Estimates, from a fitted model

# ML-estimated work function Φ [eV]; ML-estimated Debye temperature [K]; ML-estimated melting point [K]
Ca2SiSe4 = 4.51 247 1404
iridium cobalt silicide Ir₀.₂₅Co₀.₇₅Si = 5.00 498 1682
indium copper selenide InCu₃Se₇ = 5.32 209 914
elemental fluorine (F) = 6.54 157 78.0
Li₂Zn₂Sr₂Si₂N₆ (C2/m, #12) = 3.91 530 1602
intermetallic BaGa₆ = 3.68 290 862
Fe₁.₀₃Te₀.₈Se₀.₂ = 4.74 195 1212
calcium copper oxide Ca₃CuO = 2.67 338 1173